Rough figures, taken from calculations and perturbed at random.

Modelling the boron impurity occupying silicon site 1 in plane 4, surrounded by 4 Si, at an amorphous Ti0.50Si0.50 contact on silicon (wide sample 1) with approximate r2SCAN (Ansatz, unrelaxed), one finds that the ΔE_seg (bulk reference) is -1.0 eV.
Turning to wide sample 1 of the Si/amorphous Ti0.50Si0.50 interface with As in place of Si at site 4 of layer 1 (surrounded by 3 Ti and 3 Si), the approximate HSE06 + spin-orbit coupling ΔE_seg (bulk reference) amounts to -0.8 eV.
Result for the Se-on-Ge defect in atomic layer 5 (site 4, next to 3 Ge and 1 Si atoms) of the Si0.5Ge0.5/amorphous Ti0.33(Si,Ge)0.67 junction, sample 4, approximate r2SCAN (VASP, relaxed) level, ΔE_seg (bulk reference): about -0.21 eV.
Property: ΔE_seg (bulk reference); system: the C-on-Ge defect in atomic layer 5 (site 3, next to 3 Ge and 1 Si atoms) of the Si0.5Ge0.5/amorphous Ti0.50(Si,Ge)0.50 junction, sample 9; approximate r2SCAN (Ansatz, on VASP's structure) value: 0.1 eV.
For C substituting for Si in atomic layer 1 (site 1, coordinated by 3 Ti, 2 Ge and 1 Si) in sample 2 of an amorphous Ti0.50(Si,Ge)0.50 contact on Si0.5Ge0.5, the ΔE_seg (bulk reference) at the approximate r2SCAN (VASP, relaxed) level of theory is about -0.69 eV.
The short answer is that the approximate r2SCAN (Ansatz, unrelaxed) ΔE_seg (bulk reference) for the C-on-Ge defect in atomic layer 2 (site 3, next to 1 Ge and 3 Si atoms) of the Si0.5Ge0.5/amorphous Ti0.33(Si,Ge)0.67 junction, sample 1 is about -0.05 eV.
Going by approximate r2SCAN (VASP, unrelaxed, k points: 4, spin orbit: False), the ΔE_seg (bulk reference) for substitutional Sb on Ge site 1 of plane 3, with 4 Ge nearest neighbors, in sample 2 of an amorphous Ti0.50Ge0.50 contact to Ge should be about -0.54 eV.
When substitutional Ga on Si site 1 of plane 2, with 4 Si nearest neighbors, in sample 2 of an amorphous Ti0.33Si0.67 contact to Si is treated with approximate HSE06 + spin-orbit coupling, the ΔE_seg (bulk reference) is about -0.63 eV.
Using approximate r2SCAN (VASP, unrelaxed, k points: 2), we find that the ΔE_seg (bulk reference) for arsenic replacing silicon at site 2 (surrounded by 2 Mo and 3 Si) in atomic plane 1 of sample 1 of an amorphous Mo0.33Si0.67 contact on silicon is about -0.2 eV.
Method: approximate HSE06 + spin-orbit coupling; property: ΔE_seg (bulk reference); structure: In_i in the a-Ti0.50Si0.50 layer of a contact to Si (site 2, coordination 2 Ti + 7 Si, sample 25); value: -1.2 eV.
Property: ΔE_seg (bulk reference); system: the indium impurity occupying silicon site 1 in plane 3, surrounded by 4 Si, at an amorphous Ti0.50Si0.50 contact on silicon (wide sample 1); approximate r2SCAN (VASP, relaxed) value: about -0.8 eV.
The approximate r2SCAN (VASP, relaxed) ΔE_seg (bulk reference) for substitutional B on Si site 1 of plane 2, with 4 Si nearest neighbors, in sample 1 of an amorphous Ni0.50Si0.50 contact to Si is -0.19 eV.
With approximate r2SCAN (VASP, relaxed, spin orbit: False), the ΔE_seg (bulk reference) for Sn for Si in the film (site 12, with 8 Ti and 1 Si as neighbours) at a contact of amorphous Ti0.62Si0.38 on Si, sample 1 is about 1.3 eV.
Modelling tin replacing silicon at site 2 (surrounded by 2 Ti and 2 Si) in atomic plane 1 of sample 10 of an amorphous Ti0.50Si0.50 contact on silicon with approximate r2SCAN (Ansatz, on VASP's structure, k points: 4), one finds that the ΔE_seg (bulk reference) is about -0.75 eV.
Q: What is the approximate HSE06 (VASP, unrelaxed, k points: 2) ΔE_seg (bulk reference) for substitutional B on Si site 2 of plane 3, with 4 Si nearest neighbors, in sample 26 of an amorphous Ti0.50Si0.50 contact to Si? A: about -1.5 eV.
If approximate r2SCAN (Ansatz, on VASP's structure) is used for P for Si in plane 2 (site 4, with 1 Ni, 2 Ge and 2 Si as neighbours) at a contact of amorphous Ni0.50(Si,Ge)0.50 on Si0.5Ge0.5, sample 4, the resulting ΔE_seg (bulk reference) is -0.92 eV.
For the ΔE_seg (bulk reference) of Se for Si in plane 2 (site 1, with 4 Si as neighbours) at a contact of amorphous Ti0.50Si0.50 on Si, sample 14, approximate HSE06 + spin-orbit coupling yields -1.9 eV.
